Neural-network predictions for materials that may not exist (not first-principles results):

tetragonal SrLa2Te4 (space group I-42d, tetragonal), (001)-oriented surface, from the bulk band edges; ML-DFT-HSE06; E_vac − E_VBM 4.77 eV
LiAsO3 (space group P1), (001) surface, from the bulk band edges; ML-DFT-HSE06; E_vac − E_VBM 9.25 eV
tetragonal MgAg2GeS4 (space group I-42m, tetragonal), (100)-oriented surface, from the bulk band edges; ML-DFT-r2SCAN; E_vac − E_VBM 6.34 eV
trigonal HfZr2Se6 (space group P-3m1, trigonal), (01-11)-oriented surface, from the bulk band edges; ML-DFT-r2SCAN; E_vac − E_VBM 5.63 eV
monoclinic Rb4Ta2S6·6H2O (space group P21/c, monoclinic), (010)-oriented surface, from the bulk band edges; ML-DFT-HSE06; E_vac − E_VBM 4.94 eV
6H-A phase of Ba3NiSb2O9, (10-12)-oriented surface, from the bulk band edges; ML-r2SCAN+U; E_vac − E_VBM 6.02 eV
FeMo2Se4 (space group C2/m), (001) surface, from the bulk band edges; ML-DFT-HSE06; E_vac − E_VBM 5.05 eV
orthorhombic Sr3GaSb3 (space group Cmce, orthorhombic), (100)-oriented surface, from the bulk band edges; ML-r2SCAN+rVV10; E_vac − E_VBM 3.75 eV